amorphous SbSe
functional: ML-r2SCAN+D3
remark: a learned potential made the glass
estimated band gap excluding tail states: 1.25 eV

RbSrPd2As4 (I4mm), (116) surface
functional: ML-r2SCAN
surface energy per unit area: 0.51 J/m²

Fm-3m Pt(111) on Cmce Ba2PdF6(100)
functional: ML-r2SCAN+rVV10 with HSE06 band edges
remark: this method failed a lab check
φBn: 1.47 eV

α-trilithium borate, Va_{O} center
functional: ML-HSE06
remark: further charges may be stable
(+/0) donor level above the valence band: 3.37 eV

Tm in contact with ZnO(10-10)
functional: ML-r2SCAN with HSE06 band edges
remark: this method failed a lab check; 4f levels left out
φBn: -0.14 eV

Ag4SnBa3P4H12I8Br4 (P1), carriers: holes
functional: ML-HSE06 with spin-orbit coupling where it matters, averaged at 300 K, over all directions
HSE06 mean hole effective mass mh*: 0.97 m_0

Pd8ZnAu2(001) slab (C2/m)
functional: ML-r2SCAN
workfunction: 5.09 eV

SrNiPdBi2(201) slab (P21/m)
functional: ML-r2SCAN
surface energy per unit area: 0.68 J/m²

Pd4AgSb (C2/m)
functional: ML-r2SCAN
bulk modulus B: 148 GPa

RhAu on amorphous Al2O3
functional: ML-r2SCAN
remark: a learned potential made the glass
rigid work of separation: 0.63 J/m²

Co(PO3)2 (P42/m), (100) surface
functional: ML-r2SCAN+rVV10
ionization potential (IP): 6.98 eV

BaHfTiInPbS7 (P-1), Cl_{S} center
functional: ML-r2SCAN with HSE06 band edges
remark: further charges may be stable
(0/-) acceptor level above the valence band: 1.42 eV